Predictions of a model fitted to DFT for known or invented materials (not calculations)

Q: What does an ML model of a dielectric-dependent hybrid with spin–orbit coupling give for the PbHf$_{x}$Ge$_{1-x}$O$_{3}$ (x = 0.5)/YScO$_{3}$ heterojunction (substrate: KTaO$_{3}$(001)) (remark: this method failed a lab check)?
A: The VBO (PbHf$_{0.5}$Ge$_{0.5}$O$_{3}$ − YScO$_{3}$) is 0.66 eV.

Q: What does an ML model of a dielectric-dependent hybrid with spin–orbit coupling give for the β-(Al$_{x}$Ga$_{1-x}$)$_{2}$O$_{3}$ (x = 0.375)/β-(In$_{x}$Ga$_{1-x}$)$_{2}$O$_{3}$ (x = 0.125) heterojunction (substrate: β-Al$_{0.75}$In$_{0.25}$GaO$_{3}$(010)) (remark: this method failed a lab check)?
A: The VBO (β-Al$_{0.75}$Ga$_{1.25}$O$_{3}$ − β-In$_{0.25}$Ga$_{1.75}$O$_{3}$) is 0.05 eV.

Task: estimate the ML model of a dielectric-dependent hybrid with spin–orbit coupling result for the KNbO$_{3}$/SrHf$_{x}$Ti$_{1-x}$O$_{3}$ (x = 0.5) heterojunction (substrate: SrTiO$_{3}$(001)) (remark: this method failed a lab check).
Answer: VBO (KNbO$_{3}$ − SrHf$_{0.5}$Ti$_{0.5}$O$_{3}$) 0.15 eV

Task: estimate the ML model of a dielectric-dependent hybrid with spin–orbit coupling result for PbTiO3/Ba0.5Pb0.5Sn0.25Ti0.75O3 on SrTiO3(001) (remark: this method failed a lab check).
Answer: VBO (PbTiO$_{3}$ − Ba$_{0.5}$Pb$_{0.5}$Sn$_{0.25}$Ti$_{0.75}$O$_{3}$) 0.40 eV

Q: What does an ML model of a dielectric-dependent hybrid with spin–orbit coupling give for LaGa0.75Sc0.25O3/KTaO3 on AgTaO3(001) (remark: this method failed a lab check)?
A: The VBO (LaGa$_{0.75}$Sc$_{0.25}$O$_{3}$ − KTaO$_{3}$) is 0.14 eV.

Q: What does an ML model of a dielectric-dependent hybrid with spin–orbit coupling give for the AgTaO$_{3}$/BaSn$_{x}$Ge$_{1-x}$O$_{3}$ (x = 0.5) heterojunction (substrate: GdScO$_{3}$(001)) (remark: this method failed a lab check)?
A: The VBO (AgTaO$_{3}$ − BaSn$_{0.5}$Ge$_{0.5}$O$_{3}$) is 0.63 eV.

Q: What does an ML model of a dielectric-dependent hybrid with spin–orbit coupling give for the KTaO$_{3}$/NaTaO$_{3}$ heterojunction (substrate: KTaO$_{3}$(001)) (remark: this method failed a lab check)?
A: The VBO (KTaO$_{3}$ − NaTaO$_{3}$) is -0.02 eV.

Q: What does an ML model of a dielectric-dependent hybrid with spin–orbit coupling give for the SrSnO$_{3}$/SrZr$_{x}$Ti$_{1-x}$O$_{3}$ (x = 0.75) heterojunction (substrate: Ba$_{0.5}$Pb$_{0.5}$SnO$_{3}$(001)) (remark: this method failed a lab check)?
A: The VBO (SrSnO$_{3}$ − SrZr$_{0.75}$Ti$_{0.25}$O$_{3}$) is -0.32 eV.

Q: What does an ML model of a dielectric-dependent hybrid with spin–orbit coupling give for the AgSbO$_{3}$/PbTiO$_{3}$ heterojunction (substrate: LSAT(001)) (remark: this method failed a lab check)?
A: The VBO (AgSbO$_{3}$ − PbTiO$_{3}$) is -0.59 eV.

Q: What does an ML model of a dielectric-dependent hybrid with spin–orbit coupling give for the Sr$_{0.5}$Pb$_{0.5}$Zr$_{0.75}$Hf$_{0.25}$O$_{3}$/LaAl$_{x}$Y$_{1-x}$O$_{3}$ (x = 0.75) heterojunction (substrate: LaAlO$_{3}$(001)) (remark: this method failed a lab check)?
A: The VBO (Sr$_{0.5}$Pb$_{0.5}$Zr$_{0.75}$Hf$_{0.25}$O$_{3}$ − LaAl$_{0.75}$Y$_{0.25}$O$_{3}$) is 0.98 eV.

Q: What does an ML model of a dielectric-dependent hybrid with spin–orbit coupling give for the β-Al$_{0.5}$In$_{0.25}$Ga$_{1.25}$O$_{3}$/β-(In$_{x}$Ga$_{1-x}$)$_{2}$O$_{3}$ (x = 0.25) heterojunction (substrate: β-Ga$_{2}$O$_{3}$(010)) (remark: this method failed a lab check)?
A: The VBO (β-Al$_{0.5}$In$_{0.25}$Ga$_{1.25}$O$_{3}$ − β-In$_{0.5}$Ga$_{1.5}$O$_{3}$) is 0.05 eV.

Task: estimate the ML model of a dielectric-dependent hybrid with spin–orbit coupling result for the LaScO$_{3}$/BaSnO$_{3}$ heterojunction (substrate: CaSnO$_{3}$(001)) (remark: this method failed a lab check).
Answer: VBO (LaScO$_{3}$ − BaSnO$_{3}$) 0.76 eV